Estimates, from a fitted model

# ML-estimated bulk modulus [GPa]; ML-estimated thermal conductivity κ [W/(m K)]; ML-estimated atomic volume [Å³]; ML-estimated formation enthalpy [eV/atom]; ML-estimated shear modulus [GPa]
Ca3Ti3GeBr22 = 13.4 0.63 31.9 -1.5 7.7
Sc6Mn = 63 6.0 22.7 -0.09 32.6
In0.9Cd0.1 = 41.6 51 25.4 -0.04 7.3
In5.96Rb0.04S7 = 45.5 1.03 23.0 -0.67 20.0
Fe2.5Ti0.5O4 = 166 3.70 10.71 -2.0 54
Mn0.95Fe0.05CoSi = 147 9.2 12.15 -0.43 83
TiCo2Tl = 155 22.1 14.16 -0.18 64
Ba3NaP [P63/mmc] = 12.2 1.99 48.2 -0.59 5.0
K2ZnSb2O7 = 73 2.47 14.93 -1.8 33.0
CuZn(SiO3)2 = 107 4.05 10.80 -2.4 52
LuGa2S4 = 52 2.45 22.2 -1.4 25.1
Se3Sn = 27.1 1.53 26.1 -0.36 15.4
Ca2GaNbO6 = 165 3.04 11.49 -3.0 82
HfSb = 103 13.2 23.3 -0.73 55
KCd4Sb12 = 32.0 1.32 31.3 -0.10 15.3
Sc3Rh2 = 115 19.6 18.87 -0.8 31.5
BaP4Se2 = 26.1 1.50 25.4 -0.75 15.7
Cr2S = 115 5.7 13.34 -0.50 63
Al0.9Fe0.1O2H = 126 7.7 7.88 -2.5 90
Si0.92Sn0.08 = 89 24.9 21.0 -0.01 56
Hf2Te = 85 7.2 23.2 -0.66 44.5
Si0.776Ge0.194Sb2 = 46.1 2.87 26.6 -0.03 24.6
B2NiF8 = 25.5 3.18 11.33 -2.8 22.5
Zn7Au3 = 108 63 15.79 -0.22 31.6
Na2CuO2 = 64 4.21 12.76 -1.4 32.1
Re0.18Ir0.82 = 363 83 14.11 -0.12 238
La2Tb4Zr2Ti4O21 = 167 1.24 12.67 -3.7 84
MnAsBr8O = 10.4 0.71 31.3 -0.63 5.3
SiHg6S8 = 44.9 0.58 23.2 -0.34 16.3
NaCrIrO4 = 108 4.18 11.06 -1.7 52
CaIF = 24.4 2.33 25.0 -3.0 15.1
MnRuSi = 170 8.5 13.28 -0.50 97